Learned estimates of DFT results (not first-principles results)

Within ML-DFT (r2SCAN), orthorhombic InPt$_3$Mg$_2$Ca$_3$ (Amm2, #38) is found to have a lowest-energy plasmon of 10.2 eV.
orthorhombic GaZn$_2$La (Amm2, #38) was studied in ML-DFT (r2SCAN), where its lowest-energy plasmon equals 12.8 eV.
orthorhombic AuPtMg$_4$La$_2$ (Amm2, #38) was studied in ML-DFT (r2SCAN), where its lowest-energy plasmon equals 11.1 eV.
ZrRu4Ga3 (P4mm) was studied in ML-DFT (r2SCAN), where its lowest-energy plasmon equals 20.0 eV.
rhombohedral Zn$_{17}$MgCa (R3m, #160) was studied in ML-DFT (r2SCAN), where its lowest-energy plasmon equals 11.7 eV.
Within ML-DFT (r2SCAN), hexagonal Au$_2$Rh$_5$CdHf$_3$ (P6/mmm, #191) is found to have a lowest-energy plasmon of 11.0 eV.
hexagonal In$_3$Pt$_2$RhSc$_3$ (P$\bar{6}$2m, #189) was studied in ML-DFT (r2SCAN), where its lowest-energy plasmon equals 12.3 eV.
Within ML-r²SCAN+rVV10, Ag3As2 (P3) is found to have a lowest-energy plasmon of 13.0 eV.
Within ML-DFT (r2SCAN), cubic SrGe$_3$ (Pm$\bar{3}$m, #221) is found to have a lowest-energy plasmon of 14.3 eV.
Within ML-DFT (r2SCAN), La3Ga3Pd2 (Cmcm) is found to have a lowest-energy plasmon of 12.3 eV.
As2AuRh6 (P-3m1) was studied in ML-DFT (r2SCAN), where its lowest-energy plasmon equals 19.9 eV.
cubic Rh$_6$La$_2$B (Fm$\bar{3}$m, #225) was studied in ML-DFT (r2SCAN), where its lowest-energy plasmon equals 11.3 eV.
PtAl6Si2 (P-62m) was studied in ML-DFT (r2SCAN), where its lowest-energy plasmon equals 17.5 eV.
hexagonal Cr$_3$C$_2$Ga (P6$_3$/mmc, #194) was studied in ML-DFT (r2SCAN), where its lowest-energy plasmon equals 13.4 eV.
Ca2MgGePd5 (P-4) was studied in ML-DFT (r2SCAN), where its lowest-energy plasmon equals 10.3 eV.
tetragonal W$_2$Rh$_2$Sn$_2$TaEr$_2$ (P4mm, #99) was studied in ML-DFT (r2SCAN), where its lowest-energy plasmon equals 16.4 eV.